Estimated by a model fitted to DFT

A vacancy of Ga next to interstitial Cl in CuAu-I ordered InGaAs2 (P-4m2) (an ordered alloy) was studied in ML-predicted HSE06 (remark: shallow levels aren't counted), where its 0/-1 level, VBM-referenced equals 0.19 eV.

Within ML-predicted HSE06, a nearest-neighbor pair of O replacing a N atom and Nb on the Al site in wurtzite AlN (P63mc) (remark: shallow levels aren't counted) is found to have a transition level above valence band (+3/+2) of 2.08 eV.

S on O's site next to Zr on In's site in bixbyite In2O3 was studied in ML-estimated HSE06 (remark: shallow levels aren't counted), where its ε(+5/+3) measured down from the conduction band edge equals 2.04 eV.

The 1NN complex of Ag occupying one Hf site with a single Sr atom replacing Hf in HfZrO4 (Pc) (an ordered alloy) was studied in ML-HSE06, where its binding energy, neutral complex from neutral partners equals 1 eV.

Interstitial K diffusion in InP (F-43m) (zinc-blende, charge +1) was studied in estimated r2SCAN, where its long-range migration barrier equals 1.17 eV.

The Ge_Si-K_Si pair in α-quartz SiO2 was studied in surrogate HSE06 (remark: shallow levels aren't counted), where its transition level above valence band (-2/-3) equals 3.89 eV.

Migration of interstitial tantalum in WS2 (P63/mmc) (bulk 2H, charge +1) was studied in surrogate r2SCAN, where its migration barrier equals 1.3 eV.

Within estimated HSE06, a single Mg atom replacing Sn and N at an interstitial site side by side in rutile SnO2 is found to have a binding energy (positive if they attract) (Mg_Sn(+1) + N_i(+2) → Mg_Sn–N_i(+3)) of 2 eV.